Estimated by a model fitted to DFT

compound	system	method	migration barrier [eV]
3C-CSi	vacancy-assisted diffusion of substitutional nitrogen on silicon sites, charge state 0	ML-predicted r2SCAN	5.66